Surrogate-model predictions

We ran ML-predicted DFT-HSE06 on the N_O-Sn_Hf complex in monoclinic hafnium oxide (remark: shallow levels aren't counted) and found that its (4+/5+) transition level above the valence band is 0.57 eV. We ran ML-DFT-HSE06 on the P_Se-Va_Se complex in zinc-blende ZnSe and found that its E_bind (positive if bound) for n-type limit, EF = Ec is 0.23 eV. We ran estimated DFT-HSE06 on the Ag_In-La_In complex in bixbyite indium oxide (space group Ia-3, cubic) and found that its E_bind (positive if bound) for Ag_In′′ + La_In^{×} ⇌ (Ag_In-La_In)′′ is 0.13 eV. When Ge on La's site next to N on O's site in hexagonal La2O3 (space group P-3m1) is calculated with ML-predicted DFT-HSE06, the E_bind (positive if bound) for Ge_La^{•} + N_O^{••} ⇌ (Ge_La-N_O)^{•••} is 1.02 eV. When interstitial Mn next to interstitial Na in diamond cubic Si (space group Fd-3m) is calculated with ML-estimated DFT-HSE06 (remark: shallow levels aren't counted), the (+/2+) double donor level above the valence band is 0.65 eV. We ran ML-estimated DFT-HSE06 on the C_i-Cr_i complex in 4H-silicon carbide and found that its E_bind (positive if bound) for C_i^{×} + Cr_i^{×} ⇌ (C_i-Cr_i)^{×} is 3.14 eV. We ran estimated DFT-HSE06 on the As_In-Re_In complex in zinc-blende indium phosphide and found that its E_bind (positive if bound) for As_In^{•} + Re_In^{•} ⇌ (As_In-Re_In)^{••} is 0.14 eV. When the C_N-Ni_i complex in hexagonal gallium nitride is calculated with ML-DFT-HSE06, the E_bind (positive if bound) for C_N′ + Ni_i^{•} ⇌ (C_N-Ni_i)^{×} is 1.03 eV. When the C_N-Li_i complex in hexagonal boron nitride is calculated with estimated DFT-HSE06, the E_bind (positive if bound) for C_N^{×} + Li_i^{•} ⇌ (C_N-Li_i)^{•} is 0.22 eV. We ran estimated DFT-HSE06 on Si on Sn's site next to interstitial Cr in alpha-SnO (space group P4/nmm) and found that its E_bind (positive if bound) for Si_Sn^{×} + Cr_i^{•} ⇌ (Si_Sn-Cr_i)^{•} is 0.44 eV. When the Ti–vacancy pair moving on the B sublattice in zinc-blende boron arsenide (space group F-43m, cubic) (+1 charge state) is calculated with ML-DFT-r2SCAN, the migration barrier is 3.72 eV. When the As_O-W_Zr complex in monoclinic zirconia (space group P2_1/c, monoclinic) is calculated with ML-predicted DFT-HSE06, the E_bind (positive if bound) for EF = Ev + Eg/2 is 1.53 eV. We ran ML-estimated DFT-r2SCAN on interstitial Ge (Ge_i) diffusion in rhombohedral lithium tantalate (space group R3c, rhombohedral) (-2 charge state) and found that its migration barrier is 0.89 eV. When Ta on Si's site next to a vacancy of N in Si2N2O (space group Cmc21) is calculated with ML-predicted DFT-HSE06, the E_bind (positive if bound) for p-type limit, EF = Ev is -0.72 eV. When the Ge_Hf-O_i complex in HZO (space group Pc, monoclinic) (ordered alloy structure) is calculated with ML-estimated DFT-HSE06 (remark: shallow levels aren't counted), the (2−/0) transition level below the conduction band is 3.26 eV. When Li on Ga's site next to interstitial Fe in β-Ga2O3 (space group C2/m) is calculated with estimated DFT-HSE06 (remark: shallow levels aren't counted), the (−/0) acceptor level below the conduction band is 0.94 eV. We ran ML-predicted DFT-HSE06 on the Cl_O-Na_i complex in cubic yttrium oxide (space group Ia-3, cubic) (remark: shallow levels aren't counted) and found that its (0/+) donor level above the valence band is 4.88 eV. When interstitial Fe (Fe_i) diffusion in wurtzite zinc oxide (space group P6_3mc, hexagonal) (neutral) is calculated with ML-estimated DFT-r2SCAN, the migration barrier is 0.67 eV. We ran ML-DFT-r2SCAN on the Sb–vacancy pair moving on the Zr sublattice in rock-salt zirconium nitride (space group Fm-3m, cubic) and found that its migration barrier is 3.41 eV. We ran ML-DFT-HSE06 on the P_O-Al_i complex in sapphire (alumina) and found that its E_bind (positive if bound) for P_O^{•••••} + Al_i^{•••} ⇌ (P_O-Al_i)^{••••••••} is -3.41 eV. When Sn on Si's site next to interstitial K in alpha-quartz SiO2 (space group P3221) is calculated with ML-DFT-HSE06, the E_bind (positive if bound) for Sn_Si^{×} + K_i′ ⇌ (Sn_Si-K_i)′ is 3.42 eV. We ran ML-estimated DFT-HSE06 on the C_Ge-O_Ge complex in zinc-blende GeSi (space group F-43m, cubic) (ordered alloy structure) and found that its E_bind (positive if bound) for C_Ge^{×} + O_Ge^{•} ⇌ (C_Ge-O_Ge)^{•} is 0.45 eV. When the As_Ga-Lu_Ga complex in zinc-blende gallium arsenide (space group F-43m, cubic) is calculated with ML-DFT-HSE06 (remark: shallow levels aren't counted), the (0/+) donor level above the valence band is 0.77 eV. We ran surrogate DFT-HSE06 on Fe on Al's site next to a vacancy of N in wurtzite AlN (space group P63mc) (remark: shallow levels aren't counted) and found that its (−/0) acceptor level above the valence band is 4.22 eV. We ran surrogate DFT-HSE06 on the Fe_Si-Sn_Si complex in β-silicon nitride (space group P6_3/m, hexagonal) and found that its E_bind (positive if bound) for Fe_Si′′ + Sn_Si′′ ⇌ (Fe_Si-Sn_Si)′′′′ is -1.35 eV. We ran ML-predicted DFT-r2SCAN on interstitial Al (Al_i) diffusion in diamond-cubic carbon (space group Fd-3m, cubic) (-1 charge state) and found that its migration barrier is 2.64 eV. When the Hf_Mo-Mn_i complex in molybdenite (molybdenum disulfide) (space group P6_3/mmc, hexagonal) is calculated with estimated DFT-HSE06, the E_bind (positive if bound) for Hf_Mo′ + Mn_i^{••} ⇌ (Hf_Mo-Mn_i)^{•} is 1.47 eV. When the W_Al-Cu_i complex in zinc-blende aluminum arsenide is calculated with ML-estimated DFT-HSE06 (remark: shallow levels aren't counted), the (0/+) donor level above the valence band is 1.42 eV. We ran estimated DFT-HSE06 on the N_O-Mn_i complex in hafnon (hafnium silicate) and found that its E_bind (positive if bound) for p-type limit, EF = Ev is -4.09 eV. We ran ML-DFT-HSE06 on Hf on Sr's site next to interstitial Li in tetragonal SrTiO3 (space group I4/mcm) and found that its E_bind (positive if bound) for Hf_Sr^{•} + Li_i^{•} ⇌ (Hf_Sr-Li_i)^{••} is 0.06 eV. When the S_O-Fe_i complex in cubic scandium oxide is calculated with ML-DFT-HSE06 (remark: shallow levels aren't counted), the (0/+) donor level above the valence band is 4.05 eV. We ran ML-estimated DFT-HSE06 on the W_Ga-N_i complex in gallium antimonide-I and found that its E_bind (positive if bound) for neutral pair from neutral constituents is 1.27 eV.